Machine-learning estimates, not calculations

Within ML-HSE, interstitial C next to interstitial Ni in cubic Y2O3 (Ia-3) is found to have a binding energy of the complex for neutral pair from neutral constituents (> 0 is attractive) of 0.89 eV.
Within ML-estimated HSE, Al_Si-Sc_Si in sinoite (disilicon dinitride oxide) is found to have a binding energy of the complex for Al_Si′ + Sc_Si′ → (Al_Si–Sc_Si)′′ (> 0 is attractive) of -0.82 eV.
Within ML-estimated HSE, As on Ga's site next to interstitial Be in zinc-blende GaAs (F-43m) is found to have a binding energy of the complex for neutral pair from neutral constituents (> 0 is attractive) of 1.14 eV.
Within surrogate HSE, Mg_Al-S_O in sapphire (alumina) is found to have a binding energy of the complex for Mg_Al′ + S_O^{••} → (Mg_Al–S_O)^{•} (> 0 is attractive) of 1.28 eV.
P on N's site next to interstitial Fe in wurtzite GaN (P63mc) was studied in surrogate HSE, where its binding energy of the complex for P_N^{×} + Fe_i^{••} → (P_N–Fe_i)^{••} (> 0 is attractive) equals 0.5 eV.
Bi_Si-Fe_i in diamond cubic silicon was studied in ML-predicted HSE, where its binding energy of the complex for Bi_Si^{•} + Fe_i^{•} → (Bi_Si–Fe_i)^{••} (> 0 is attractive) equals -0.37 eV.
Al_Ga-Hf_In in IGZO (P2/m) (chemically ordered alloy) was studied in ML-HSE, where its binding energy of the complex for Fermi level at the conduction band minimum (> 0 is attractive) equals 0.06 eV.
Al on Ti's site next to Zn on Ti's site in anatase TiO2 (I41/amd) was studied in ML-estimated HSE, where its binding energy of the complex for Al_Ti^{×} + Zn_Ti^{•} → (Al_Ti–Zn_Ti)^{•} (> 0 is attractive) equals 0.77 eV.
Be_Ca-Y_Ca in cubic calcium fluoride was studied in ML-HSE, where its binding energy of the complex for Be_Ca′′ + Y_Ca^{•} → (Be_Ca–Y_Ca)′ (> 0 is attractive) equals 1.4 eV.
Within ML-estimated HSE, Ag_B-B_N in h-boron nitride (P6_3/mmc) is found to have a binding energy of the complex for neutral pair from neutral constituents (> 0 is attractive) of 4.22 eV.
Mg_In-K_i in bixbyite indium oxide was studied in ML-predicted HSE, where its binding energy of the complex for Fermi level at the host's own trapped hole's level (> 0 is attractive) equals 0.09 eV.
Al_Si-F_i in 4H-silicon carbide (P6_3mc) was studied in estimated HSE, where its binding energy of the complex for Fermi level in the middle of the gap (> 0 is attractive) equals -0.22 eV.
Within surrogate HSE, Cr_i-K_i in α-quartz silica is found to have a binding energy of the complex for Cr_i′ + K_i^{•} → (Cr_i–K_i)^{×} (> 0 is attractive) of 1.96 eV.
Within ML-estimated HSE, Ge_Al-Sn_Al in 2H-aluminum nitride is found to have a binding energy of the complex for neutral pair from neutral constituents (> 0 is attractive) of 1.58 eV.
Within ML-HSE, Cl_i-Ge_i in rutile germanium dioxide (P4_2/mnm) is found to have a binding energy of the complex for Fermi level in the middle of the gap (> 0 is attractive) of 0.15 eV.
Within ML-predicted HSE, C_O-Va_O in hafnon (hafnium silicate) is found to have a binding energy of the complex for C_O^{••••••} + Va_O^{••} → (C_O–Va_O)^{••••••••} (> 0 is attractive) of -2.56 eV.
Within estimated HSE, Al_Zn-Be_i in cubic zinc sulfide is found to have a binding energy of the complex for Al_Zn^{•} + Be_i^{••} → (Al_Zn–Be_i)^{•••} (> 0 is attractive) of -0.97 eV.
K_Si-Mg_Si in beta-silicon nitride was studied in estimated HSE, where its binding energy of the complex for Fermi level at the valence band maximum (> 0 is attractive) equals 2.44 eV.
Within ML-HSE, Mg_Al-Te_As in zinc-blende aluminum arsenide is found to have a binding energy of the complex for neutral pair from neutral constituents (> 0 is attractive) of 2.7 eV.
N on O's site next to Ta on La's site in rhombohedral LaAlO3 (R-3c) was studied in ML-HSE, where its binding energy of the complex for neutral pair from neutral constituents (> 0 is attractive) equals 3.25 eV.
Within ML-estimated HSE, B_Hf-Si_Hf in polar orthorhombic hafnium oxide (Pca2_1) is found to have a binding energy of the complex for B_Hf^{•} + Si_Hf^{•} → (B_Hf–Si_Hf)^{••} (> 0 is attractive) of 1.03 eV.
Within estimated HSE, As_Ge-H_Ge in α-germanium is found to have a binding energy of the complex for As_Ge^{•} + H_Ge′′′ → (As_Ge–H_Ge)′′ (> 0 is attractive) of 0.86 eV.
A defect pair of barium on the gallium site and the vanadium interstitial in gallium antimonide-I was studied in ML-predicted HSE, where its binding energy of the complex for neutral pair from neutral constituents (> 0 is attractive) equals 1.1 eV.
Within ML-predicted HSE, Ag_Zr-K_i in HZO (Pc) (chemically ordered alloy) is found to have a binding energy of the complex for Fermi level at the conduction band minimum (> 0 is attractive) of 0.71 eV.